Machine-learning estimates, not calculations

At the ML-estimated HSE06 level, a nearest-neighbor pair of sodium on the gallium site and beryllium in place of one gallium atom in zinc-blende GaAs shows a pair binding energy for a Fermi level at the valence band's top of 0.4 eV.